- Hf3Ru/a-SiO2 gate stack: ML-DFT (r2SCAN) (remark: a learned potential made the glass) work of separation with slabs frozen at the interface geometry 2.89 J/m2